Wherever a method is named below, the value is a machine-learned estimate of what it would give, not a calculation or measurement. Some random noise has been added.

The ML-predicted r2SCAN value of the segregation energy (final minus initial energy as the dopant leaves the semiconductor interior for the best interface site) for an interstitial Cr atom in the interfacial region of Mo3Ge/Ge(110) (remark: an idealized interface) is about -2.6 eV.
[ML-predicted HSE06] The pair binding strength (energy by which the neutral pair lies below its separate neutral constituents) for InGaZnO4 (P2/m) containing one B atom in an interstitial position and Bi on the Zn sublattice as nearest neighbours is about -0.94 eV.
Based on ML-predicted r2SCAN, the solute segregation energy (energy with the dopant at its preferred interface site less that with it in the semiconductor) for Al substituting for Si where TaGe2 meets Si(001) (remark: an idealized interface) is estimated at -1.4 eV.
The entry for the Mo interstitial at the interface of Mo3Si on Si(110) (remark: an idealized interface) records the ML-predicted r2SCAN segregation energy (dopant energy at the best interface site minus that inside the semiconductor) as about -2.6 eV.
When substitutional Co on the Si site immediately neighbouring the Zr-on-Si substitution in silicon (remark: all defects neutral) is treated with ML-predicted HSE06, the pair binding energy is about 2.0 eV.
For the relaxed separation work (lower of the values for leaving the impurity on the film or on the substrate) of Cr(110) on β-silicon nitride-type Si3N4(10-10) with 9.1 atoms of Al per square nanometre where the two meet (remark: not checked against measurements), ML-predicted r2SCAN yields 2.65 J/m2.
Density functional theory with ML-predicted HSE06 puts the binding energy of the added interstitial for the dopant-decorated vacancy Zn3V in Ge (Fd-3m) with interstitial Na attached (remark: all defects neutral) at 2.1 eV.
In this work, the minimum segregation energy (interface minus semiconductor interior, at the most favourable site) for interstitial Nb at the Ge(110) face beneath a layer of MoSi2 (remark: an idealized interface) at the ML-predicted r2SCAN level is about -2.2 eV.
Question: For a defect pair in θ-Al2O3 with the Au_i defect next to Fe at an interstitial site, what is the pair binding energy (energy of the isolated neutral defects minus that of the neutral pair) in ML-predicted HSE06? Answer: 2.3 eV.
The ML-predicted HSE06 result for the binding energy (drop in energy from two distant neutral defects to one neutral pair) of one Y atom in place of a host Si atom and an extra vanadium atom between lattice sites in adjacent positions in the SiGe, ordered as zinc blende (the real alloy is random) lattice is 1.9 eV.
Applied to Te substituting for Si at the TiPt3 (relaxed from COD 1539263)/Si(110) interface (remark: an idealized interface), ML-predicted r2SCAN gives the segregation energy (minimum dopant energy over interface sites minus its energy within the semiconductor) as about -2.6 eV.
For the cumulative binding energy for a monovacancy with two As and one Si substituted in its first shell in Ge (remark: all defects neutral), the ML-predicted HSE06 value is 2.7 eV.
For the Ta5Si3 (relaxed from COD 1528331)/SiGe(001) heterointerface hosting an interstitial Ti atom (remark: an idealized interface), ML-predicted r2SCAN gives the minimum segregation energy (interface minus semiconductor interior, at the most favourable site) as -3.6 eV.
ML-predicted HSE06 | a defect pair in tetragonal SrTiO3 with the V_Sr defect next to Mg substituting for Ti | association energy (energy released on pairing, with all species neutral) | about -0.81 eV
In the case of Ru(0001)/B-ended NbB2(0001) (aluminium diboride structure) with Cl at a dose of 8.6e14 cm^-2 between film and substrate (remark: this method has passed no lab check, and failed one on pairs that react), the interfacial work of separation (both surfaces relaxed, impurity retained by the one that binds it more strongly) from ML-predicted r2SCAN+rVV10 is 0.54 J/m².
ML-predicted r2SCAN predicts the bulk-to-interface segregation energy for a single Sc interstitial at an interface site in the Sc/SiGe(110) stack (remark: an idealized interface) to be about -2.4 eV.
[ML-predicted HSE06] The binding energy (drop in energy from two distant neutral defects to one neutral pair) for a pair of adjacent defects in anatase TiO2 comprising one Au atom in place of a host Ti atom and P at a site normally held by O is 2.8 eV.
